Na3AlF6 in R-3 by ML-r²SCAN -> hole effective mass m$_{h}$* 27.2 m_e